Estimated by a model fitted to DFT

With ML-estimated r2SCAN+rVV10, we obtain for a Mo(110)/K-ended KMgF3(001) stack (remark: this method failed a lab check: a work of adhesion's change between two substrates) a reversible work per unit area to separate the interface into two free surfaces of 0.34 J m⁻².
Calculations on Cmc21 MoP2(111) on I4/mmm Pt2Si(112) with ML-estimated r2SCAN+rVV10 yield a work per unit area to separate the interface into two free surfaces of 2.38 J m⁻².
Calculations on cubic Fe(110) on cubic YPt3(110) with ML-estimated r2SCAN+rVV10 yield a work per unit area to separate the interface into two free surfaces of 4.49 J m⁻².
Calculations on a Ba(110)/Mo-ended MoB2(0001) stack with ML-estimated r2SCAN+rVV10 (remark: this method has passed no lab check, and failed one on pairs that react) yield a reversible work per unit area to separate the interface into two free surfaces of 1.99 J m⁻².
Calculations on R-3c Ni3C(01-12) on Pm-3m NdB6(111) with ML-estimated r2SCAN+rVV10 yield a work per unit area to separate the interface into two free surfaces of 3.15 J m⁻².
With ML-estimated r2SCAN+rVV10, we obtain for tetragonal AlInAs2(112) [zincblende (110)] on cubic TiCoSb(110) a work per unit area to separate the interface into two free surfaces of 2.27 J m⁻².
Calculations on cubic TiRu(100) on tetragonal Hf5Te4(110) with ML-estimated r2SCAN+rVV10 yield a work per unit area to separate the interface into two free surfaces of 2.74 J m⁻².
With ML-estimated r2SCAN+rVV10, we obtain for cubic ScAs(100) on TaN(10-10) (P-62m) a work per unit area to separate the interface into two free surfaces of 2.35 J m⁻².
With ML-estimated r2SCAN+rVV10, we obtain for orthorhombic V2C(010) on α-Ta(110) a work per unit area to separate the interface into two free surfaces of 5.28 J m⁻².
With ML-estimated r2SCAN+rVV10, we obtain for orthorhombic Hf3AlN(021) on B2 SmRh(110) a work per unit area to separate the interface into two free surfaces of 3.14 J m⁻².
With ML-estimated r2SCAN+rVV10, we obtain for a Pd(111)/YB2(10−11) stack (remark: this method has passed no lab check, and failed one on pairs that react) a reversible work per unit area to separate the interface into two free surfaces of 3.9 J m⁻².
With ML-estimated r2SCAN+rVV10, we obtain for tetragonal MnO2(110) on defect chalcopyrite ZnAl2Te4(100) a work per unit area to separate the interface into two free surfaces of 0.79 J m⁻².
Calculations on ReO3-type ScF3(110) on trigonal CaMg2Sb2(0001) with ML-estimated r2SCAN+rVV10 yield a work per unit area to separate the interface into two free surfaces of 0.75 J m⁻².
With ML-estimated r2SCAN+rVV10, we obtain for hexagonal ScTe(10-13) on hexagonal MnTe(0001) (remark: this method failed a lab check: work of separation) a work per unit area to separate the interface into two free surfaces of 1.06 J m⁻².
Calculations on monoclinic HgCdO2(100) on P-AuBr(001) with ML-estimated r2SCAN+rVV10 yield a work per unit area to separate the interface into two free surfaces of 0.3 J m⁻².
Calculations on I-42d AgInS2(110) on P4mm BaTiO3(110) with ML-estimated r2SCAN+rVV10 yield a work per unit area to separate the interface into two free surfaces of 1.16 J m⁻².